# Learned estimates of DFT results for known or invented materials

Compound  Space group  Method  Result
Ca$_{2}$AuZn$_{4}$Ge$_{3}$  P$\bar{4}$m2  ML-r²SCAN  D(E$_{F}$) with spin-orbit interaction 0.236 per eV per atom
Cu2InScSeS3  P1  ML-r²SCAN  intensity of the strongest infrared line 494 km/mol